Machine-learning estimates, not calculations

3C-SiC, Be–K defect pair (Be_{Si}–K_{Si}) by ML-DFT-HSE06 -> association energy ((Be_{Si}–K_{Si})^3- formed from Be_{Si}^2- + K_{Si}^-, energy released on pairing) 0.35 eV